Compound & Space group & System & Theory & Remark & Ionization potential [eV] \\
\hline
K4Na2BiSb & P-6m2 & (10-10) surface & ML-r²SCAN+rVV10 & - & 2.21 \\
(110)-oriented SnW2O8 surface & P2/c & - & ML-r2SCAN & - & 8.90 \\
(01-18)-oriented Cs3TlBr4 surface & R-3m & - & ML-r2SCAN & - & 5.45 \\
RbBrO3 & R3m & (11-20) surface & ML-r²SCAN+rVV10 & - & 6.66 \\
Rb7Si2Hg4I3O10 & P6322 & (11-20) surface & ML-r²SCAN+rVV10 & - & 4.25 \\
Li2In2SiSnSe8 & Cm & (010) surface & ML-r²SCAN+rVV10 & - & 5.91 \\
(110)-oriented Ba2LuInTe5 surface & Cmc2_1 & - & ML-r²SCAN+rVV10 & - & 4.85 \\
Sm2NiHfO6 & R-3 & (01-12) surface & ML-r2SCAN & 4f levels left out & 4.83 \\
(010)-oriented C6H5AgN2O2S surface & P2_1/c & - & ML-r2SCAN & - & 5.27 \\
(001)-oriented NiFeTi2O6 surface & P-1 & - & ML-r²SCAN+rVV10 & - & 4.16 \\
GeS2 (germanium(IV) sulfide) & P4_2/nmc & (001)-oriented surface & ML-r²SCAN+rVV10 & - & 6.00 \\
(012)-oriented Zn2Sc2O5 surface & Pca2_1 & - & ML-r2SCAN & - & 5.63 \\
(10-3)-oriented As9O10 surface & P-1 & - & ML-r2SCAN & - & 5.66 \\
(010)-oriented Cr2SbMo3O13 surface & P-1 & - & ML-r2SCAN & - & 5.67 \\
(110)-oriented Ca4YCr6FeO16 surface & P2_1 & - & ML-r²SCAN+U & - & 4.11 \\
SrIH & P4/nmm & (001) surface & ML-r2SCAN & - & 6.55 \\
(11-22)-oriented AcInO3 surface & P321 & - & ML-r2SCAN & - & 5.33 \\
(100)-oriented Ni2HfO4 surface & Fd-3m & - & ML-r²SCAN+U & - & 6.33 \\
(010)-oriented Ca2ZnS3 surface & Cmc2_1 & - & ML-r2SCAN & - & 5.23 \\
(11-20)-oriented MgInAsS surface & R3m & - & ML-r²SCAN+rVV10 & - & 5.29 \\
(01-11)-oriented Li3Ca2PN4 surface & P-3m1 & - & ML-r2SCAN & - & 2.69 \\
(110)-oriented NaC2PO4N4H6 surface & Fdd2 & - & ML-r2SCAN & - & 6.81 \\
KBiSe2 & Imm2 & (011) surface & ML-r²SCAN+rVV10 & - & 4.69 \\
(101)-oriented Al2MnGe2O7 surface & P-42_1m & - & ML-r2SCAN & - & 5.41 \\